Rough figures, taken from calculations and perturbed at random

4H-SiC, S occupying one C site in the first coordination shell of the Ga-on-Si substitution; approximate HSE06; binding energy evaluated at the valence band's top: 0.83 eV
monoclinic ZrO2, 1NN complex of the Sr_Zr substitutional defect with the Ca_Zr substitutional defect; approximate HSE06 (remark: the host may rearrange around Ca_Zr–Sr_Zr(-2); the host may rearrange around Sr_Zr(0)); reaction energy gain for Ca_Zr(-2) + Sr_Zr(0) → Ca_Zr–Sr_Zr(-2): 0.99 eV
α-Al2O3, Mg_Al substitutional defect directly beside a single Ga atom replacing Al; approximate HSE06; energy released by the reaction Ga_Al(0) + Mg_Al(+1) → Ga_Al–Mg_Al(+1): -0.21 eV
2H-WSe2 [P63/mmc], Mo on W's site next to N on Se's site; approximate HSE06; binding energy of the -1 complex: 0.07 eV
β-Ga2O3 [C2/m], nearest-neighbour configuration of the Ca_Ga substitutional defect and Li at a site normally held by Ga; approximate HSE06; stabilization energy of the pair in Ca_Ga(-1) + Li_Ga(+1) → Ca_Ga–Li_Ga(0): 1.62 eV
rutile GeO2, vacancy of O next to a vacancy of O; approximate HSE06; association energy for v_O(0) + v_O(0) → v_O–v_O(0): 1.04 eV
β-Si3N4 [P63/m], Ge_Si-Hf_Si pair; approximate HSE06; binding energy (positive if they attract) (Ge_Si(0) + Hf_Si(0) → Ge_Si–Hf_Si(0)): -0.56 eV
m-HfO2, Mg on the Hf sublattice in the first coordination shell of an interstitial F atom; approximate HSE06 (remark: Mg_Hf–F_i(-1) can rearrange into a lower defect; Mg_Hf–F_i can rearrange into a lower defect; the host may rearrange around F_i(0); F_i can rearrange into a lower defect); binding energy (positive if they attract) (between neutral defects): 0.29 eV
wurtzite GaN [P63mc], nearest-neighbor pair of an extra, interstitial F atom and a Zn atom occupying a Ga site; approximate HSE06 (remark: Zn_Ga–F_i can rearrange into a lower defect; F_i can rearrange into a lower defect); binding energy associated with Zn_Ga(-1) + F_i(0) → Zn_Ga–F_i(-1): 0.73 eV
rock-salt MgO, nearest-neighbor pair of Ti substituting for Mg and a Ga atom occupying a Mg site; approximate HSE06; fixed-charge binding energy (q = +3): -0.43 eV
hafnon, HfSiO4, F on O's site next to P on Si's site; approximate HSE06 (remark: some electrons of F_O–P_Si(-6) may be the host's own; F_O–P_Si(-6) may not be converged; the host may rearrange around F_O–P_Si(-6); the host may rearrange around F_O(-1); some electrons of P_Si(-5) may be the host's own; P_Si(-5) may not be converged); binding energy with the Fermi level at the conduction band's bottom: 1.8 eV
C [Fd-3m], B_C-Si_C complex; approximate HSE06; complex binding energy, B_C(-1) + Si_C(0) + h⁺ → B_C–Si_C(0): -0.1 eV
cubic Y2O3 [Ia-3], N on the O site next to a H atom at an interstitial site; approximate HSE06; fixed-charge binding energy (q = -2): -0.09 eV
h-BN, interstitial H beside a missing B atom; approximate HSE06 (remark: v_B can rearrange into a lower defect); fixed-charge binding energy for v_B(-1) + H_i(0) → v_B–H_i(-1): 5.46 eV
2H-WS2 [P63/mmc], C on S's site next to O on S's site; approximate HSE06 (remark: C_S–O_S(0) has its parts in two layers); binding energy for E_F pinned at the valence band's top: 0.53 eV
zinc-blende AlAs, complex of substitutional Te on the As sublattice and a H_i interstitial; approximate HSE06; binding energy for all-neutral constituents: 2.72 eV